Estimated by a model fitted to DFT

estimated r2SCAN+rVV10 run on Pd3Sn(110) (Pm-3m) on top of Mo2B(001) (I4/mcm) finished: work of separation = 4.01 J m⁻²
estimated r2SCAN+rVV10 run on Mo5Si3(101) (I4/mcm) on top of Nb5Si3(101) (I4/mcm) finished: work of separation = 5.73 J m⁻²